Within ML-r²SCAN, rhodium dissolved at low concentration in Pd (palladium) is found to have a solution energy E_sol (elemental solute reference) of 0.2 eV.
Within ML-r²SCAN, cobalt dissolved at low concentration in body-centered cubic nickel is found to have a solution energy E_sol (elemental solute reference) of 0.0 eV.